Properties predicted by machine learning for known or invented materials (not calculations):

We ran ML-r2SCAN+rVV10 on K12Ac2Ag3I6Br15 (I4, no. 79) and found that its rigidity modulus is 8 GPa.